{"formula": "monoclinic TlS₂LaO₈", "sg": "C2/m", "xc": "ML-r²SCAN shifted to the HSE06 gap", "estimated absorption threshold measured from the band-gap energy [eV]": 0.103}